Output of a DFT surrogate for possibly hypothetical materials.

Formula & Symmetry & Case & Theory & Remark & Result \\
\hline
Be₈Zn₂₃InNTe₃₁ & P1 & - & ML-HSEsol & - & estimated Eg 2.06 eV \\
Ge–InP heterointerface grown on Ge₀.₉Sn₀.₁(001) & - & - & ML-HSE06 with spin–orbit coupling & this method failed a lab check & electron barrier from Ge into InP 0.04 eV \\
La₃Pd₄Sn₆(010) slab & Pnma & - & ML-r2SCAN+rVV10 & - & γ_surf 1.15 J m⁻² \\
Ga3Si2 & P21/m & (011) surface & ML-DFT-r2SCAN & - & vacuum work function 4.47 eV \\
Sn₂CdSiTe₄ & I4̄2m & Te_Si & ML-DFT-HSE06 & further charges may be stable & (−/0) level relative to the valence band maximum 0.37 eV \\
amorphous B0.7Si0.3O1N0.43 on GaN & - & - & ML-r2SCAN with hybrid band edges & a learned potential made the glass; this method failed a lab check & electron barrier from GaN into B₀.₇Si₀.₃O₁N₀.₄₃ 4.13 eV \\
Cu & Im3̄m & isolated Zr solute atom & ML-DFT-r2SCAN & - & solution energy relative to the elemental solute 0.82 eV \\
Zr₂Ga₇Fe₇PdPt₁₅ & P3m1 & - & ML-DFT-r2SCAN & - & modulus of rigidity 57 GPa \\
Li₂MgSnS₄ & I4̄ & - & ML-DFT-r2SCAN & - & modulus of rigidity 17.4 GPa \\
SrBi₄Te₇ & P3̄m1 & - & ML-HSEsol & without LO-TO splitting & maximum zone-center phonon frequency (no LO-TO splitting) 164 cm^-1 \\
GaAsSeS₃ & P1 & temperature: 300 K & ML-DFT-r2SCAN & - & κL (isotopically pure) 4.2 W/mK \\
film of rhombohedral Ba₂NF (011̄2) on cubic InP (111)B, fit 3 & - & - & ML-r2SCAN+rVV10 with HSE06 band edges & - & hole barrier from Ba₂NF into InP 0.32 eV \\